Estimated by a model fitted to DFT

crystal; symmetry; system; method; result
m-hafnium(IV) oxide; -; complex of interstitial Na and a Si dopant on a Hf site; ML-predicted HSE06 hybrid DFT; complex binding energy for neutral defects (energy cost of separating the pair) 1.87 eV
β-Ga2O3; C2/m; C on O's site next to interstitial C; surrogate HSE06 hybrid DFT; complex binding energy for C_O²⁺ + C_i²⁺ ⇌ (C_O–C_i)⁴⁺ (energy cost of separating the pair) 0.56 eV